Estimated by a model fitted to DFT

Compound, Symmetry, System, Theory, Result
θ-Al2O3, C2/m, As on O's site next to Fe on Al's site, ML-estimated HSE06, "binding energy (As_O• + Fe_Al× ⇌ (As_O–Fe_Al)•, positive = bound) 1.05 eV"
3C-CSi, "F-43m, no. 216", interstitial hydrogen paired with phosphorus on the carbon site (H_i–P_C), ML-estimated HSE06, "binding energy (P_C• + H_i′ ⇌ (P_C–H_i)×, positive = bound) 0.84 eV"
monoclinic HfO2, P21/c, C on O's site next to interstitial Na, ML-predicted HSE06, "binding energy (C_O•••••• + Na_i• ⇌ (C_O–Na_i)•••••••, positive = bound) -1 eV"